Estimates, from a fitted model

compound | ML-estimated volume per atom V₀ [Å³]
Be$_2$CaAs$_2$O$_8$ (#14) is 11.72
Rh$_3$InI$_{12}$ is 35.4
NdInPt₂ (Fm3̄m) is 20.8
Fe$_3$RbH$_6$S$_2$O$_{14}$ is 10.52
GdCs$_3$C$_3$O$_9$ is 17.31
Cu$_2$Zn$_2$Ca$_3$As$_4$ is 20.2
ReWF6 is 15.14
ZnMn$_2$As$_2$H$_2$O$_9$ is 11.45
Ba3Ta2InO9 is 14.24
CuK$_3$TeS$_9$ is 25.7
ZnPm is 24.0
K$_2$PdBr$_{3.07}$Cl$_{0.93}$ is 32.6
Ba$_{1.8}$Ca$_{1.2}$Sc$_2$Si$_3$O$_{12}$ is 12.98
Ga$_2$SnS$_4$ is 23.0
V$_2$MoCsHO$_9$ (#14) is 15.11
Cs3K2GaMo4O16 is 18.88